Task: estimate the ML-DFT-r2SCAN result for indium in nickel at 500 K.
Answer: grain-boundary segregation free energy ΔG_seg -0.7 eV

Q: What does ML-DFT-r2SCAN give for B in Ti at 550 K?
A: The grain-boundary segregation free energy ΔG_seg is -0.4 eV.